- orthorhombic Cs₂Mg₅P₄ in Cmcm: ML-r2SCAN meta-GGA spacing of the two lowest CBs 0.21 eV
- monoclinic Br₄RbSeTa in C2: ML-r2SCAN+rVV10 spacing of the two lowest CBs 0.44 eV
- K4La9Ag8AuS20 in C2/m: ML-r2SCAN meta-GGA spacing of the two lowest CBs 0.08 eV
- tetragonal AgP₄Rb₃ in I4̄m2: ML-r2SCAN meta-GGA spacing of the two lowest CBs 0.20 eV
- hexagonal AgAsBa in P6₃/mmc: ML-r2SCAN+rVV10 spacing of the two lowest CBs 0.08 eV
- monoclinic ordered Cs₀.₅K₁.₅MgSn in Pm: ML-r2SCAN meta-GGA spacing of the two lowest CBs 0.31 eV
- cubic BiCa₂NbO₆ in Pn3̄: ML-r2SCAN meta-GGA spacing of the two lowest CBs 0.02 eV
- monoclinic Br₆Rb₃Sc in P2₁/c: ML-r2SCAN+rVV10 spacing of the two lowest CBs 0.00 eV
- rhombohedral CoI₁₂Tb₇ in R3̄: ML-r2SCAN+rVV10 spacing of the two lowest CBs 0.10 eV
- cubic ordered In₀.₁₂₅Al₀.₈₇₅As in F4̄3m: ML-r2SCAN meta-GGA spacing of the two lowest CBs 0.02 eV
- PbTm2S4 in Pnma: ML-r2SCAN meta-GGA spacing of the two lowest CBs 0.00 eV
- tetragonal Ga₃I₂K₅O₁₈Pd₃ in P4₂/m: ML-r2SCAN meta-GGA spacing of the two lowest CBs 0.08 eV